{"compound": "amorphous 59.8HfO2–37.1SiO2–3.1P2O5 (mol%)", "method": "ML-r2SCAN with HSE06's shift", "remark": "a learned potential made the glass; this method failed a lab check", "predicted Tauc gap [eV]": 5.90}
{"compound": "AlAs0.8125P0.1875/Al0.75Ga0.25P0.875Sb0.125 heterojunction on AlAs0.6875P0.3125(001)", "method": "ML-HSE06+SOC", "remark": "this method failed a lab check", "hole barrier from the first layer into the second [eV]": -0.17}
{"compound": "SrIn2O4(001) (Pnma)/LiNbO3(11-20) (R3c) interface", "method": "ML-r2SCAN+rVV10 with HSE06 band edges", "valence offset (film less substrate) [eV]": 0.81}
{"compound": "(1 0 0) La8Y6TeAs9S3 surface", "space_group": "Cmmm", "method": "ML-r2SCAN+rVV10", "surface energy [J/m2]": 0.78}
{"compound": "Sr2MgSb2", "space_group": "P42/mcm", "method": "ML-r2SCAN+rVV10", "remark": "without LO-TO splitting", "top optical phonon [cm-1]": 260}
{"compound": "P-3m1 PtSe2(0001) on Fm-3m RbF(100)", "method": "ML-r2SCAN+rVV10 with HSE06 band edges", "remark": "this method failed a lab check", "electron barrier [eV]": 4.85}
{"compound": "MnAuTe2", "space_group": "P21/m", "system": "(10-2) surface", "method": "ML-r2SCAN", "surface energy [J/m2]": 0.19}
{"compound": "YZn3AlTi3O12", "space_group": "R-3", "method": "ML-HSE06", "static permittivity": 40.5}
{"compound": "W39B28Fe23Mo10 metallic glass", "method": "ML-r2SCAN", "remark": "a learned potential made the glass; the modulus is about 15% above a fully relaxed glass's", "Young's modulus [GPa]": 244}
{"compound": "(0 1 1) LiGaCl4 surface", "space_group": "P2_12_12_1", "method": "ML-r2SCAN", "surface energy [J/m2]": 0.11}
{"compound": "amorphous Sr57Mo43 oxide", "method": "ML-r2SCAN", "remark": "a learned potential made the glass", "static dielectric constant": 11.9}
{"compound": "LuY3Nb4O16", "space_group": "C222", "method": "ML-r2SCAN+U", "shear modulus [GPa]": 57}
{"compound": "NaGaGe", "space_group": "P6_3/mmc", "method": "ML-r2SCAN, quasi-harmonic to first order", "mean linear thermal expansion at 300 K by r2SCAN [10⁻⁶/K]": 20.5}
{"compound": "RaCa2WO6", "space_group": "R3", "method": "ML-r2SCAN", "hole mass [m_e]": 6.2}
{"compound": "CaGa2Fe7Pt3C2", "space_group": "P4/mmm", "method": "ML-PBEsol", "shear modulus [GPa]": 80}
{"compound": "MoCrTa4ZnO", "space_group": "P4/mmm", "method": "ML-PBEsol", "predicted band gap [eV]": 0.00}
{"compound": "Cs2CeS5", "space_group": "P-6m2", "method": "ML-r2SCAN+rVV10", "hole mass [m_e]": 2.47}
{"compound": "amorphous Si56Hf44 oxide", "method": "ML-r2SCAN+rVV10", "remark": "a learned potential made the glass", "density [g/cm³]": 5.08}
{"compound": "YRhZn3", "space_group": "P2_1/m", "method": "ML-r2SCAN", "plasma frequency [eV]": 3.90}
{"compound": "SrNiGa2", "space_group": "Cmcm", "method": "ML-HSE06", "predicted band gap [eV]": 0.00}
{"compound": "NbGa3(101) (I4/mmm) on a BaO(100) (Fm-3m) substrate, coincidence cell 2", "method": "ML-r2SCAN+rVV10 with HSE06 band edges", "remark": "this method failed a lab check", "electron barrier [eV]": 0.29}
{"compound": "1L-PdSe2/Ti3C2Cl2 interface", "method": "ML-r2SCAN+rVV10 with HSE06 band edges", "remark": "this method failed a lab check", "electron barrier [eV]": 0.92}
{"compound": "Ti8Fe13Ga3", "space_group": "C2/m", "method": "ML-r2SCAN", "energy of formation [eV/atom]": -0.21}
{"compound": "a-S50As14Se36", "method": "ML-r2SCAN+rVV10", "remark": "a learned potential made the glass", "Young's modulus [GPa]": 11.2}
{"compound": "Sb14O16(SO2)(SO4)4", "space_group": "C2", "method": "ML-r2SCAN", "mean electron mass [m_e]": 2.38}
{"compound": "a-Si0.52Al0.48O1.581N0.119", "method": "ML-r2SCAN+rVV10", "remark": "a learned potential made the glass", "Young's modulus [GPa]": 106}
{"compound": "a-Y0.48Sr0.31Ti0.21O0.637N0.542", "method": "ML-r2SCAN+rVV10", "remark": "a learned potential made the glass", "Young's modulus [GPa]": 82}
{"compound": "Cu2Pd2Zn7", "space_group": "C2/m", "method": "ML-r2SCAN", "plasma frequency [eV]": 6.67}
{"compound": "C2/m CuNbO3(110) on P-3m1 CaZn2Sb2(0001)", "method": "ML-r2SCAN+rVV10 with HSE06 band edges", "valence offset (film less substrate) [eV]": -2.12}
{"compound": "BaGeF6", "space_group": "R-3", "method": "ML-r2SCAN", "predicted band gap [eV]": 7.36}
{"compound": "amorphous 83TeO2–11SnO2–6GeO2 (mol%)", "method": "ML-r2SCAN+rVV10", "remark": "a learned potential made the glass", "formation energy [eV/atom]": -1.20}
{"compound": "bilayer ThTe3", "method": "ML-r2SCAN+rVV10", "remark": "this method failed a lab check", "work of separation [J/m²]": 0.294}